Estimated by a model fitted to DFT

| Formula | Theory | W$_{sep}$ [J/m²] |
|---|---|---|
| C2/m TaSb2(10-1) on I4/m Ti4O5(101) | ML-r2SCAN+rVV10 | 2 |